These calculated values have been blurred a little, so none is exact.

Entry for a N_O-N_O pair in rutile GeO2 (remark: the host may rearrange around N_O–N_O(+4)): approximate HSE transition level below conduction band (+4/+3) = 3.22 eV.
Density functional theory with approximate r2SCAN+rVV10 with HSE06 band edges puts the conduction offset (film less substrate) for GaSe(0001) (P63/mmc) on a MgF2(110) (P42/mnm) substrate at about -1.88 eV.
System: silver diffusing interstitially in rutile SnO2 (+2 charge state, unpaired electrons: 1); functional: approximate r²SCAN; upper bound on the migration barrier (in all three dimensions): 1.16 eV.
We report the approximate HSE06 + spin-orbit coupling shift of the electron barrier for Sb for Ge in plane 4 (site 3, with 1 Ge and 3 Si as neighbours) at a contact of amorphous Ti0.50(Si,Ge)0.50 on Si0.5Ge0.5, sample 4 as -0.4 eV.
Checked the approximate HSE binding energy (positive if they attract) (Be_Ga(-1) + Si_Ga(+1) → Be_Ga–Si_Ga(0)) for a Be_Ga-Si_Ga pair in CuAu-I ordered In0.5Ga0.5As (P-4m2, tetragonal, an ordered alloy) (remark: Be_Ga–Si_Ga(0) can rearrange into a lower defect) and got about 0.61 eV.
According to approximate HSE, the binding energy (positive if they attract) (Be_Ga(-1) + C_O(0) → Be_Ga–C_O(-1)) for a Be_Ga-C_O pair in beta-Ga2O3 equals about -0.7 eV.
If approximate r²SCAN is used for N on O's site next to a vacancy of O in rutile SnO2 (P42/mnm), the resulting lowest energy found relative to the nearest pair (charge +1, 4.12 Å apart) is 0.8 eV.
Next is BiOCl on Mo0.5W0.5Se2, where approximate r2SCAN+rVV10 with HSE06 band edges puts the electron barrier from the lower sheet into the upper at -1.3 eV.
We consider Ca migration by the vacancy mechanism in AlN (P63mc, wurtzite, on Al's site, paired with a vacancy of Al, charge -4) (remark: The guest and the vacancy have formal charges of one sign, so they may repel, and be kept together only by the definition), for which the approximate HSE migration barrier (within the (0 0 1) plane) is about 2.9 eV.
The electron barrier from the first layer into the second that approximate HSE06 + spin-orbit coupling assigns to the Si0.25Ge0.71875Sn0.03125/Ge0.5Si0.5 heterojunction on a (001) Si0.5Ge0.5 substrate is 0.06 eV.
Method: approximate r2SCAN+rVV10; property: unrelaxed work of separation; structure: 1L-PtS2/Ir(110); value: 2.18 J/m².
Approximate r²SCAN puts the top of the highest hop in which the guest moves for diffusion of tellurium-site selenium via tellurium vacancies in zinc blende ZnTe (+2 charge state) at 1.37 eV.
We report the approximate PBE0 transition level above valence band (-1/-2) for a N_O-Sr_La pair in rhombohedral perovskite LaAlO3 as 2.39 eV.
The table lists the approximate r²SCAN top of the highest hop in which the guest moves for diffusion of silicon-site germanium via silicon vacancies in fluorite-type CoSi2 as 0.55 eV.
Note on Ca in Ti at 500 K: free energy of segregation to grain boundaries with approximate r²SCAN is about -0.40 eV.
